None of the values below was calculated or measured; each is a machine-learned estimate of what the named method would yield. Some random noise has been added.

When S occupying one C site and one Ag atom in place of a host Si atom in adjacent positions in the SiC (P63mc) lattice is treated with surrogate HSE06, the pairing energy (isolated neutral defects minus neutral pair, positive if bound) is 4.0 eV.
We report the surrogate HSE06 neutral-pair binding energy for the O interstitial paired with the Na_Ga substitutional defect at nearest-neighbour distance in zinc-blende GaAs as about 1.1 eV.
The surrogate HSE06 functional places the binding energy (energy released when two neutral defects form a neutral pair) for monolayer MoTe2 containing Zn on the Te sublattice and P occupying one Mo site as nearest neighbours at about 1.3 eV.
This section concerns F substituting for C with a substitutional La atom as its nearest neighbour in C (Fd-3m), whose association energy (energy released on pairing, with all species neutral) in surrogate HSE06 is 7.7 eV.
For an interstitial Ta atom adjacent to the Zn_i defect in GaP (remark: all defects neutral), the pairwise binding energy expected from surrogate HSE06 is 0.7 eV.
In the case of a complex of an extra Ru atom between lattice sites and substitutional Si on the O site at nearest-neighbour separation in SnO2, the defect-pair binding energy (all species neutral, positive for attraction) from surrogate HSE06 is 2.4 eV.
We report the surrogate HSE06 neutral-state binding energy for LaAlO3 (R-3c) containing a single N interstitial and the Ni-on-Al substitution as nearest neighbours as 1.4 eV.
At the surrogate HSE06 level, the pair binding energy for a single Hf atom replacing N immediately neighbouring one Pd atom in place of a host N atom in orthorhombic Si2N2O (remark: all defects neutral) is about 0.8 eV.
If you need the binding energy (drop in energy from two distant neutral defects to one neutral pair) for the O-on-C substitution as a nearest neighbour of Bi at a site normally held by Si in SiC (F-43m), surrogate HSE06 gives about 1.3 eV.
Note on a pair of adjacent defects in In0.5Ga0.5As, with In and Ga in alternate (001) planes (the real alloy is mostly random) comprising the Mo-on-In substitution and the Na_Ga substitutional defect: pair stabilization energy (energy saved by combining two neutral defects into a neutral complex) with surrogate HSE06 is 1.2 eV.
Going by surrogate HSE06, the pair dissociation energy (energy needed to split the neutral pair into isolated neutral defects) for a single Mn interstitial and one Nb atom in place of a host Ti atom side by side in anatase TiO2 should be 0.43 eV.
For a defect pair in zinc-blende ZnSe with one P atom in place of a host Se atom next to N occupying one Se site, we find the surrogate HSE06 pair binding strength (energy by which the neutral pair lies below its separate neutral constituents) to be 0.5 eV.
The table lists the surrogate HSE06 neutral complex binding energy for the first-neighbour pair formed by the Na_i defect and the B_i defect in SiC (F-43m) as 1.3 eV.
